Estimates for ideal, clean interfaces

| compound | method | ideal work of separation (W_sep) [J m-2] |
|---|---|---|
| Ti2GaN(10-10) on a Cu2GeTe3(010) substrate | estimated r2SCAN+rVV10 | 1.2 |